Cu(001) on ZnAl2O4(001) (spinel structure) | ML-r2SCAN+rVV10 (remark: this method failed a lab check) | work of separation: 1.0 J/m²
Ir(001)–AlPO4(10−12) interface | ML-r2SCAN+rVV10 (remark: this method failed a lab check) | work of separation: 0.9 J/m²